Rough figures, taken from calculations and perturbed at random

| Formula | Space group | Case | Theory | Remark | Result |
|---|---|---|---|---|---|
| alpha-Al2O3 | R-3c | N on O's site next to a vacancy of Al | approximate HSE | N_O–v_Al(+2) can rearrange into a lower defect; N_O–v_Al(+1) can rearrange into a lower defect; N_O–v_Al can rearrange into a lower defect | charge-state transition level (+2/+1) referenced to the VBM 1.35 eV |
| MgO | Fm-3m | B on Mg's site next to Na on Mg's site | approximate HSE | - | association energy (> 0 is attractive) for B(Mg)^{-1} + Na(Mg)^{-1} ⇌ (B(Mg)-Na(Mg))^{-2} 0.06 eV |